Rough figures, taken from calculations and perturbed at random

formula, space group, system, method, remark, result
InGaZnO4, P2/m, "Mg on Zn's site next to interstitial O, an ordered alloy", approximate HSE06 hybrid DFT, -, "E_b (Mg(Zn)^× + O(i)′′ -> (Mg(Zn)–O(i))′′, > 0 is attractive) 0.47 eV"
wurtzite GaN, P63mc, In on Ga's site next to interstitial F, approximate HSE06 hybrid DFT, In_Ga–F_i can rearrange into a lower defect; F_i can rearrange into a lower defect, "E_b (neutral pair from neutral constituents, > 0 is attractive) 0.61 eV"